# Predictions of a model fitted to DFT for real and hypothetical materials (not simulated directly)

1. face-centered cubic Ru, isolated Tc impurity: ML-r²SCAN heat of solution from its element 0.03 eV
2. hexagonal Zr [P6$_{3}$/mmc], isolated Co impurity: ML-r²SCAN heat of solution from its element 1.00 eV
3. hexagonal Hf [P6$_{3}$/mmc], isolated Ga impurity: ML-r²SCAN heat of solution from its element -0.61 eV
4. rhombohedral Bi [R$\bar{3}$m], isolated Zr impurity: ML-r2SCAN+rVV10 heat of solution from its element 0.82 eV
5. fcc Sc, isolated S impurity: ML-r²SCAN heat of solution from its element -2.45 eV
6. cubic Au [Fm$\bar{3}$m], isolated La impurity: ML-r²SCAN heat of solution from its element -2.16 eV
7. cubic Rh [Fm$\bar{3}$m], isolated Au impurity: ML-r²SCAN heat of solution from its element 0.79 eV
8. body-centered cubic Mo, isolated Ga impurity: ML-r²SCAN heat of solution from its element -0.22 eV
9. fcc Ag, isolated Sb impurity: ML-r²SCAN heat of solution from its element 0.23 eV
10. Ta [Im-3m], dilute Sn solute: ML-r²SCAN heat of solution from its element -0.36 eV
11. fcc Cu, isolated W impurity: ML-r²SCAN heat of solution from its element 2.58 eV
12. cubic Co [Fm$\bar{3}$m], isolated Pt impurity: ML-r²SCAN heat of solution from its element -0.08 eV
13. fcc Pd, isolated Ru impurity: ML-r²SCAN heat of solution from its element 0.49 eV